Machine-learning estimates, not calculations

We ran ML-estimated HSE06 on the complex formed by substitutional F on the O site and substitutional S on the O site in theta-Al<sub>2</sub>O<sub>3</sub> and found that its pair binding energy for Fermi energy at the valence band edge (> 0 is attractive) is -0.88 eV.